Learned estimates of DFT results for real and hypothetical materials

Hf₃Co₂PdAl₃ in No. 189 by ML-r2SCAN → Re(ε) at 633 nm 8
La4ZnAlO in Cmcm by ML-r2SCAN → Re(ε) at 633 nm -5
Ca₂Pd₃In₂ in No. 12 by ML-r2SCAN → Re(ε) at 633 nm -7
Sc₆GeTe₃Se₂ in No. 12 by ML-r2SCAN → Re(ε) at 633 nm 4